Surrogate-model predictions

Compound  System  Functional  Result
hexagonal BN  extra, interstitial Cl atom beside Si at a B site  surrogate HSE06  reaction energy gain for Si_B(+1) + Cl_i(-1) → Si_B–Cl_i(0) 2.31 eV
bixbyite Sc2O3  Si on Sc's site next to interstitial Li  ML-estimated HSE06  fixed-charge binding energy (q = +2) 0.27 eV